Machine-learning estimates (not simulated directly)

Calculations on Co4SnO8 (space group F-43m, cubic) (at 300 K) with ML-r2SCAN meta-GGA yield a κL at 100 nm grain size of 16.1 W/m·K. With ML-r2SCAN meta-GGA, we obtain for DyGaO3 (space group P-1, triclinic) (at 300 K) a κL at 100 nm grain size of 2.95 W/m·K. With ML-r2SCAN meta-GGA, we obtain for ordered Mg0.5Cd0.5S (space group C2/m, monoclinic) (at 300 K) a κL at 100 nm grain size of 1.66 W/m·K. With ML-r2SCAN meta-GGA, we obtain for SrLaAlHfO6 (space group R3, rhombohedral) (at 300 K) a κL at 100 nm grain size of 2.88 W/m·K. With ML-r2SCAN meta-GGA, we obtain for WN2 (space group P63/mmc) (at 300 K) a κL at 100 nm grain size of 52 W/m·K. Calculations on KAg3Zn2Cl8 (space group Pmn21, orthorhombic) (at 300 K) with ML-r²SCAN+rVV10 yield a κL at 100 nm grain size of 0.401 W/m·K. With ML-r²SCAN+U, we obtain for Gd2P7W8O27 (space group P21/c, monoclinic) (at 300 K) a κL at 100 nm grain size of 2.11 W/m·K. Calculations on Sc2BrClO2 (space group C2221, orthorhombic) (at 300 K) with ML-r²SCAN+rVV10 yield a κL at 100 nm grain size of 3.16 W/m·K.